# Approximate values from a learned model for possibly hypothetical materials

At the ML-r2SCAN+rVV10 level, RuBi4Cl2 (No. 87) (remark: without LO-TO splitting) shows a maximum zone-center phonon frequency (no LO-TO splitting) of 263 1/cm. According to ML-HSE06, N on Ga's site in GaAl3N4 (P-43m) (remark: further charges may be stable) has an E(0/−) - E_VBM of 2.8 eV.